Properties predicted by machine learning for known or invented materials (not simulated directly):

ML-r2SCAN with HSE06's shift run on a-Zr0.93B0.07O0.942N0.682 (remark: a learned potential made the glass; this method failed a lab check) finished: predicted Tauc optical gap = 3.15 eV
ML-r2SCAN+rVV10 run on a-W0.87Zr0.13O1.148N1.148 (remark: a learned potential made the glass) finished: mass density = 7.84 g/cm3
ML-r2SCAN with HSE06 band edges run on ilmenite-type CaSnO3, Cl atom occupying an O lattice site (Cl_O), in the growth that favours it most (remark: further charges may be stable) finished: formation energy ΔE_f with the Fermi level at the center of the bandgap = 1.11 eV
ML-r2SCAN with HSE06 band edges run on SrBi2O6 (space group P-31m), Rh on Bi's site (remark: further charges may be stable) finished: ε(0/−1) − E_v = 2.40 eV
ML-r2SCAN+U+rVV10 run on Cr1 F1 O1 (space group Pmmn), at 300 K finished: lattice thermal conductivity without isotope scattering = 50 W/(m·K)
ML-r2SCAN+rVV10 run on a-(HfO2)0.684(Nb2O5)0.266(SiO2)0.051 (remark: a learned potential made the glass) finished: Young modulus = 107 GPa
ML-r2SCAN+U run on Br2 O6 Sr1 (space group Pa-3) finished: formation energy from the elements = -0.83 eV atom⁻¹
ML-r2SCAN+rVV10 run on Ca6MgBi2 (space group P-62m) finished: incompressibility = 29.9 GPa
ML-r²SCAN run on Au2 La1 Mg1 Zn1 (space group I-4m2) finished: incompressibility = 82 GPa
ML-r²SCAN run on Fe8 Pa3 Zr1 (space group R3m) finished: plasma frequency = 2.78 eV
ML-r2SCAN with hybrid band edges run on a-Nb0.7Si0.3O2.35/InGaAs2 (remark: a learned potential made the glass; this method failed a lab check) finished: E_c(Nb0.7Si0.3O2.35) - E_c(InGaAs2) = 1.63 eV
ML-r2SCAN+rVV10 run on I41/amd Zr9S2(101) on Fm-3m Cu(100), fit 2 (remark: this method failed a lab check) finished: W_sep = 3.25 J m⁻²